Machine-learning estimates, not calculations

Calculations on a complex of tantalum substituting for aluminum and a titanium atom occupying an aluminum site in α-Al2O3 with ML-predicted HSE06 yield an association energy for Ta_Al(0) + Ti_Al(-1) → Ta_Al–Ti_Al(-1) of 0.96 eV.
Calculations on F replacing an O atom next to a Ni interstitial in argutite (GeO2) with ML-predicted HSE06 yield a binding energy evaluated at mid-gap of -0.37 eV.
With ML-HSE06, we obtain for Hf replacing a W atom paired with a V_Se vacancy in 2H-WSe2 a E_B (neutral) of 0.44 eV.
Calculations on a vacancy on the Si sublattice immediately neighbouring Ag at a site normally held by C in 4H-SiC with ML-HSE06 yield a binding energy associated with Ag_C(+1) + v_Si(0) → Ag_C–v_Si(+1) of 5.44 eV.